| Compound | Functional | Remark | Valence band step from AlP0.625Sb0.375 to In0.9375Ga0.0625As [eV] |
|---|---|---|---|
| InxGa1−xAs (x = 0.9375)/AlP1−xSbx (x = 0.375) heterojunction, strained to InP (001) | ML-HSE06+SOC | this method failed a lab check | 0.21 |